Rough figures, taken from calculations and perturbed at random

## w-AlN, germanium at an aluminum site paired with silicon on the aluminum site
approximate HSE06 results
Fermi-level-dependent binding energy at the valence band's top: -0.29 eV

## polar orthorhombic HfO2, Mg occupying one Hf site immediately neighbouring one Ti atom in place of a host Hf atom
approximate HSE06 results
remark: Mg_Hf–Ti_Hf(-4) may not be converged
charge-conserving binding energy for Mg_Hf(-2) + Ti_Hf(-2) → Mg_Hf–Ti_Hf(-4): -0.79 eV

## alpha-Al2O3 [R-3c], Ge_Al substitution beside Ga in place of one Al atom
approximate HSE06 results
binding energy (positive if they attract) (Ga_Al(0) + Ge_Al(+1) → Ga_Al–Ge_Al(+1)): -0.39 eV

## bulk 2H-WSe2, single O atom replacing Se paired with the Ta_W substitutional defect at nearest-neighbour distance
approximate HSE06 results
complex binding energy with E_F at the conduction band's bottom: 0.37 eV

## zinc-blende InP, S on P's site next to Zn on In's site
approximate HSE06 results
pair binding energy (S_P(+1) + Zn_In(-1) → S_P–Zn_In(0)): 0.32 eV

## silicon, Ge_Si-In_Si complex
approximate HSE06 results
association energy for Ge_Si(0) + In_Si(-1) → Ge_Si–In_Si(-1): -0.01 eV

## α-quartz SiO2, Ga occupying one Si site with an interstitial H atom as its nearest neighbour
approximate HSE06 results
E_B (neutral): 5.82 eV

## 4H-SiC [P63mc], first-neighbour pair formed by substitutional Mg on the Si site and Mg substituting for Si
approximate HSE06 results
remark: Mg_Si–Mg_Si(-4) may not be converged; Mg_Si–Mg_Si can rearrange into a lower defect
binding energy when E_F lies at the conduction band's bottom: -1.92 eV

## β-Ga2O3, Cl on O's site next to Li on Ga's site
approximate HSE06 results
pair binding energy (Cl_O(+1) + Li_Ga(0) → Cl_O–Li_Ga(+1)): 1.52 eV

## hexagonal La2O3 [P-3m1], complex of strontium at a lanthanum site and a hydrogen atom at an interstitial site
approximate HSE06 results
Fermi-level-dependent binding energy at the conduction band's bottom: -0.2 eV

## diamond, N_C-S_C pair
approximate HSE06 results
defect-pair binding energy for N_C(+1) + S_C(+1) → N_C–S_C(+2): 0.38 eV

## zinc-blende ZnS, chlorine substituting for sulfur paired with a V_S vacancy
approximate HSE06 results
remark: the host may rearrange around Cl_S–v_S(0)
complex binding energy, Cl_S(+1) + v_S(-1) → Cl_S–v_S(0): 0.51 eV

## CuAu-I ordered InGaAs2 [P-4m2], nearest-neighbor pair of Si replacing a Ga atom and Be on the Ga site, an ordered alloy
approximate HSE06 results
remark: Be_Ga–Si_Ga(0) can rearrange into a lower defect
pair binding energy for a Fermi level at the conduction band's bottom: -0.45 eV

## zinc-blende CdTe, single In atom replacing Cd immediately neighbouring Ag at a site normally held by Cd
approximate HSE06 results
binding energy (positive if they attract) (Fermi level at the valence band's top): 0.03 eV

## alpha-Ge, S on Ge's site next to interstitial O
approximate HSE06 results
binding energy for S_Ge(+1) + O_i(0) → S_Ge–O_i(+1): 0.46 eV

## InGaZnO4 [P2/m], nearest-neighbor pair of a H atom at an interstitial site and a vacant O site, an ordered alloy
approximate HSE06 results
binding energy of the +1 complex: 0.49 eV